ML-r2SCAN meta-GGA predicts that Sr4YTaO8 [Cmmm] has an ε_inf of 3.73.

ML-r2SCAN meta-GGA predicts that tetragonal MgOSrTe [P4/n, #85] has a high-frequency dielectric constant ε∞ (r2SCAN) of 4.63.

ML-HSE06 hybrid DFT gives rhombohedral Al₂GeS₆Sr [R-3, #148] an ε_inf of 5.17.

ML-HSE06 hybrid DFT gives trigonal As₂Ga₂O₇Rb₂ [P-3m1, #164] an ε_inf of 2.78.